Machine-learning estimates, not calculations

| Crystal | Functional | Work per unit area to separate the interface into two free surfaces [J m-2] |
|---|---|---|
| orthorhombic PtGe2(110)/hexagonal ZrB2(11-20) interface | estimated r2SCAN+rVV10 | 2.7 |